ML-r2SCAN+rVV10 gives C2H4Rb2N2O5 [P2_1/c, no. 14] an estimated band-gap energy of 3.45 eV.
ML-r2SCAN+U predicts that InGa(BO3)2 [R-3, no. 148] has a hole effective mass of 2.35 m_e.
ML-r2SCAN gives the SnO2 (010) surface [P2_1/c, no. 14] (from the bulk band edges) an ionization energy of 8.09 eV.
ML-HSE06 gives Li on Si's site in VSiO4 [I41/amd] (remark: further charges may be stable) a (-/0) thermodynamic transition level above the valence band edge of 0.87 eV.